These notes report only estimates from a machine-learned model of what the named methods would give, not calculations or measurements. Some random noise has been added.

Within the ML-HSE06 approximation, the incremental interstitial binding energy for diamond cubic silicon (Fd3̄m) containing the Cl_i defect attached to a vacant site bordered by one Ga in substitutional positions (remark: all defects neutral) takes the value 4.4 eV.
In the case of Nb on B's site next to interstitial Pt in cubic BAs (F-43m), the pairing energy for neutral pair from neutral constituents (energy cost of separating the pair) from ML-HSE06 is 2.6 eV.
In this work, the E_b for neutral pair from neutral constituents (energy released on pairing) for Se on O's site next to interstitial Cl in wurtzite BeO (P63mc) at the ML-HSE06 level is 0.3 eV.
The ML-r²SCAN data give the segregation energy per atom (most stable interface position minus a position inside the semiconductor) for an interface between Er$_{5}$Si$_{3}$ and Si(111) containing the C_i defect (remark: an idealized interface) as about -3.6 eV.
In ML-r²SCAN, the segregation energy per atom (most stable interface position minus a position inside the semiconductor) associated with the ZrVSi/Si(110) heterointerface hosting the Mg-on-Si substitution (remark: an idealized interface) is about -3.1 eV.
ML-r²SCAN relaxed adhesion energy (work per area to split the interface, minimized over which surface keeps the impurity) for ζ-Fe2N-type W$_{2}$C(101) coated with Ag(111), with an amount of O equivalent to 0.17 ML at the boundary (remark: not checked against measurements): 1.08 J/m^2.
For the Fe-O pair (Fe_i–O_i) in zinc-blende BAs, ML-HSE06 gives the binding energy of the complex (positive = bound) for neutral pair from neutral constituents as 0.74 eV.
System: one N atom in an interstitial position at the PdSi/SiGe(110) interface (remark: an idealized interface); functional: ML-r²SCAN; segregation energy (final minus initial energy as the dopant leaves the semiconductor interior for the best interface site): -2.5 eV.
The entry for the Ca(001)/WC-ended ζ-Fe2N-type W$_{2}$C(110) interface after the addition of S at 1.25 monolayer coverage (remark: this method has passed no lab check, and failed one on pairs that react) records the ML-r2SCAN+rVV10 separation energy per unit area (after relaxation, impurity kept on the side that minimizes the energy) as about 1.71 J/m^2.
The entry for the Co_i defect at the junction of TaPd$_{2}$ and Ge(110) (remark: an idealized interface) records the ML-r²SCAN dopant segregation energy (best interface site relative to the semiconductor interior, negative if the interface is preferred) as -2.8 eV.
We report the ML-HSE06 total complex binding energy (summed formation energies of the neutral constituents minus that of the neutral cluster) for a vacancy with three Be and one In on neighbouring lattice sites in diamond-cubic Ge (Fd-3m) as 2.5 eV.
According to ML-r²SCAN, the work of separation for the CuZn(110)/fluorite-type CoSi$_{2}$(111) interface after the addition of an amount of C equivalent to 0.75 ML (remark: not checked against measurements) equals 0.9 J/m^2.
The ML-r²SCAN segregation energy (best interface site versus semiconductor bulk, negative values favour pile-up) for the S_i defect at the plane of contact between Gd$_{5}$Si$_{3}$ (relaxed from COD 1533596) and Si(111) (remark: an idealized interface) is about -4.68 eV.
Note on a defect pair of Li at a substitutional site and a F interstitial in Ge: binding energy E_b (energy released on pairing) for neutral defects with ML-HSE06 is 2.3 eV.
Turning to Mg occupying one Si site where TiSi meets SiGe(001) (remark: an idealized interface), the ML-r²SCAN segregation energy (final minus initial energy as the dopant leaves the semiconductor interior for the best interface site) amounts to -1.50 eV.
Note on Re(0001)/anti-anatase-type Mo$_{2}$N(001) with 0.60 ML of S between film and substrate (remark: not checked against measurements): work of separation with ML-r²SCAN is 1.1 J/m^2.
